VH4Ir4O6F shows an ML-estimated atomic volume Ω of around 9.8 Å³.